ML estimates for materials that may not exist

ML-r2SCAN meta-GGA gives Ir3Ag on a ZrO2 substrate (remark: a learned potential made the glass) an unrelaxed W_sep of 1.18 J/m2.